Within ML-r2SCAN, BaSr2Hf2O7 in P3m1 (remark: without LO-TO splitting) is found to have a maximum zone-center phonon frequency (no LO-TO splitting) of 778 cm-1.
Within ML-r²SCAN+rVV10, ordered Hg0.25Zn0.75Se in P-43m (evaluated at temperature T = 300 K) is found to have a lattice contribution to thermal conductivity in the isotopically pure limit of 2.88 W/m-K.
Within ML-r2SCAN, BeIn2S4 in Cmcm is found to have an isotope-pure κ_ph at T = 300 K, averaged over directions (BTE, r2SCAN) of 3.12 W/m-K.
ThRhAsO in P4/nmm was studied in ML-r2SCAN, where its mean linear CTE at 300 K equals 10.1 10⁻⁶/K.